Within ML-r2SCAN+rVV10 with HSE06 band edges, Fm-3m HfN(100) on P63/mmc CuAlO2(10-10) (remark: this method failed a lab check) is found to have an electron barrier of 0.93 eV. Within ML-r2SCAN+rVV10 with HSE06 band edges, tetragonal CoPt(100) on top of trigonal CaMg2As2(0001) (remark: this method failed a lab check) is found to have an electron barrier of 0.86 eV. Within ML-r2SCAN+rVV10 with HSE06 band edges, R-3m PdCoO2(0001) on R-3m Ca2AsI(0001) (remark: this method failed a lab check) is found to have an electron barrier of 1.38 eV. Within ML-r2SCAN+rVV10 with HSE06 band edges, trigonal Ti6O(10-10) on top of tetragonal NiSi3P4(102) (remark: this method failed a lab check) is found to have an electron barrier of 0.42 eV. rutile-type RuO2(110) on top of cubic BaZrO3(100) was studied in ML-r2SCAN+rVV10 with HSE06 band edges (remark: this method failed a lab check), where its electron barrier equals 2.85 eV. Within ML-r2SCAN+rVV10 with HSE06 band edges, hexagonal Ti(0001) on top of cubic PbSe(100) (remark: this method failed a lab check) is found to have an electron barrier of -0.04 eV. Within ML-r2SCAN+rVV10 with HSE06 band edges, hexagonal Yb3Si5(10-10) on top of tetragonal BaAu2O4(110) (remark: this method failed a lab check) is found to have an electron barrier of 1.02 eV. hexagonal TaSi2(0001) on top of cubic CdTe(110) was studied in ML-r2SCAN+rVV10 with HSE06 band edges (remark: this method failed a lab check), where its electron barrier equals 0.16 eV. hexagonal Ru(10-11) on top of hexagonal K3As(0001) was studied in ML-r2SCAN+rVV10 with HSE06 band edges (remark: this method failed a lab check), where its electron barrier equals -0.42 eV. rutile-type IrO2(110) on top of tetragonal SnO2(100), coincidence cell 3 was studied in ML-r2SCAN+rVV10 with HSE06 band edges (remark: this method failed a lab check), where its electron barrier equals 0.38 eV. bct In(101) on top of monoclinic Al2O3(100) was studied in ML-r2SCAN+rVV10 with HSE06 band edges (remark: this method failed a lab check), where its electron barrier equals 2.29 eV. Within ML-r2SCAN+rVV10 with HSE06 band edges, face-centered cubic Au(110) on top of tetragonal CdSiAs2(110) (remark: this method failed a lab check) is found to have an electron barrier of 0.80 eV. orthorhombic CuSe2(001) on top of orthorhombic GeAsSe(001) was studied in ML-r2SCAN+rVV10 with HSE06 band edges (remark: this method failed a lab check), where its electron barrier equals 1.13 eV. Within ML-r2SCAN+rVV10 with HSE06 band edges, tetragonal Zr3Te(101) on top of rhombohedral GeSb2Te4(0001) (remark: this method failed a lab check) is found to have an electron barrier of 0.11 eV. Within ML-r2SCAN+rVV10 with HSE06 band edges, hexagonal TaB2(10-11) on top of cubic PbS(111) (remark: this method failed a lab check) is found to have an electron barrier of 0.02 eV. Within ML-r2SCAN+rVV10 with HSE06 band edges, WC-type ZrTe(10-11) on top of rhombohedral Al2O3(0001) (remark: this method failed a lab check) is found to have an electron barrier of 3.57 eV. Within ML-r2SCAN+rVV10 with HSE06 band edges, orthorhombic Pd3S(001) on top of orthorhombic AlInN2(010) [wurtzite (10-10)] (remark: this method failed a lab check) is found to have an electron barrier of 1.10 eV. bct In(101) on top of cubic Mg2Sn(111) was studied in ML-r2SCAN+rVV10 with HSE06 band edges (remark: this method failed a lab check), where its electron barrier equals 0.06 eV. Within ML-r2SCAN+rVV10 with HSE06 band edges, Cmcm ZrGe2(010) on P4/nmm Ba2OTe(001) (remark: this method failed a lab check) is found to have an electron barrier of 0.36 eV. body-centered cubic Nb(110) on top of cubic PbSe(110) was studied in ML-r2SCAN+rVV10 with HSE06 band edges (remark: this method failed a lab check), where its electron barrier equals -0.25 eV. monoclinic MoO2(10-1) on top of cubic BaSnO3(110) was studied in ML-r2SCAN+rVV10 with HSE06 band edges (remark: this method failed a lab check), where its electron barrier equals -0.37 eV. Within ML-r2SCAN+rVV10 with HSE06 band edges, full-Heusler Co2FeSi(110) on top of hexagonal Si3N4(10-10) (remark: this method failed a lab check) is found to have an electron barrier of 3.84 eV. cubic SrMg(110) on top of monoclinic YNbO4(010) was studied in ML-r2SCAN+rVV10 with HSE06 band edges (remark: this method failed a lab check), where its electron barrier equals 0.39 eV. Within ML-r2SCAN+rVV10 with HSE06 band edges, orthorhombic Pd3Te2(021) on top of 2H delafossite AgAlO2(11-20) (remark: this method failed a lab check) is found to have an electron barrier of 1.38 eV.